At the ML-r2SCAN+rVV10 level, amorphous Hf0.62Al0.21Sc0.17O1.272N0.359 (remark: a learned potential made the glass) shows a ΔEf of -3.18 eV per atom.
At the ML-r²SCAN level, amorphous Ni77Ta8P9Al6 (remark: a learned potential made the glass) shows a ΔEf of -0.23 eV per atom.
According to ML-r2SCAN+rVV10, amorphous Si90Y10 at 2.897 g/cm³ (remark: a learned potential made the glass) has a ΔEf of 0.14 eV per atom.
At the ML-r2SCAN+rVV10 level, amorphous 40.9In2O3–33.6SnO2–20.4ZrO2–5.1Ga2O3 (mol%) (remark: a learned potential made the glass) shows a ΔEf of -2.08 eV per atom.
According to ML-r2SCAN+rVV10, amorphous Si44H47C9 (mass density 1.835 g cm⁻³) (remark: a learned potential made the glass) has a ΔEf of 0.11 eV per atom.
According to ML-r2SCAN+rVV10, amorphous Hf87H13 (mass density 2.341 g cm⁻³) (remark: a learned potential made the glass) has a ΔEf of 0.10 eV per atom.
At the ML-r2SCAN+rVV10 level, amorphous 48.4Al2O3–41.3HfO2–10.3La2O3 (mol%) (remark: a learned potential made the glass) shows a ΔEf of -3.46 eV per atom.
According to ML-r2SCAN+rVV10, amorphous 33.3Ta2O5–55.8TiO2–8.2PbO–2.7Al2O3 (mol%) (remark: a learned potential made the glass) has a ΔEf of -3.08 eV per atom.
According to ML-r2SCAN+rVV10, amorphous Zr35S42P14Se9 (remark: a learned potential made the glass) has a ΔEf of -1.34 eV per atom.
At the ML-r2SCAN+rVV10 level, amorphous 40.8In2O3–43.7WO3–15.5ZnO (mol%) (remark: a learned potential made the glass) shows a ΔEf of -1.97 eV per atom.
According to ML-r2SCAN+rVV10, amorphous 58.7In2O3–34.9SnO2–6.3ZnO (mol%) (remark: a learned potential made the glass) has a ΔEf of -1.76 eV per atom.
According to ML-r2SCAN+rVV10, amorphous 49.3Al2O3–50.7SnO2 (mol%) (remark: a learned potential made the glass) has a ΔEf of -2.62 eV per atom.
According to ML-r2SCAN+rVV10, amorphous N39H29P16Si16 (mass density 2.708 g cm⁻³) (remark: a learned potential made the glass) has a ΔEf of -0.63 eV per atom.
According to ML-r2SCAN+rVV10, amorphous Si0.55Hf0.45O1.479N0.347 (remark: a learned potential made the glass) has a ΔEf of -2.86 eV per atom.
According to ML-r2SCAN+rVV10, amorphous Ba44Se46S10 (remark: a learned potential made the glass) has a ΔEf of -1.80 eV per atom.
At the ML-r²SCAN level, amorphous Fe66Sc17Si17 (remark: a learned potential made the glass) shows a ΔEf of -0.13 eV per atom.